A fitted model's guesses for real and hypothetical materials (not calculations).

[ML-r2SCAN] orthorhombic NiLuBO4 [Pnma]: B0 = 173 GPa
[an ML model of a dielectric-dependent hybrid+SOC] β-Al1.25In0.25Ga0.5O3/β-AlGa0.75In0.25O3 heterojunction (substrate: β-Al0.5Ga1.5O3(001)) (remark: this method failed a lab check): conduction-band offset (second layer minus the first layer) = -0.13 eV